{"compound": "monoclinic Tl5PS4F2", "space_group": "#15", "system": "V(S) defect, in the growth that favours it most", "method": "ML-r²SCAN with HSE06 band edges", "remark": "further charges may be stable", "defect formation enthalpy with the Fermi energy at midgap [eV]": 0.8}
{"compound": "orthorhombic W5Al2Si4", "space_group": "#71", "method": "ML-r2SCAN", "incompressibility [GPa]": 242}
{"compound": "Ti2O(01-11) [P-3m1] grown on MgSe(100) [Fm-3m]", "method": "ML-r²SCAN+rVV10", "remark": "this method failed a lab check", "interface separation energy [J m-2]": 1.2}
{"compound": "F-43m InP(110) on P-4m2 Ga2AsP(100) [zincblende (110)]", "method": "ML-r²SCAN+rVV10 with HSE06 band edges", "valence-band offset (film minus the substrate) [eV]": -0.3}
{"compound": "orthorhombic Hf3Zr3In2Ir", "space_group": "#42", "method": "ML-r2SCAN", "shear modulus [GPa]": 53}
{"compound": "a-GeO2–La2O3 (96.9 mol% GeO2, 3.1 mol% La2O3)", "method": "ML-r2SCAN", "remark": "a learned potential made the glass", "formation energy per atom [eV atom⁻¹]": -2.2}
{"compound": "tetragonal CaCoSi", "space_group": "#129", "system": "(101)-oriented surface", "method": "ML-r2SCAN", "work function φ [eV]": 3.4}
{"compound": "tetragonal W4AlSi7", "space_group": "#123", "method": "ML-r2SCAN", "estimated Eg [eV]": 0.0}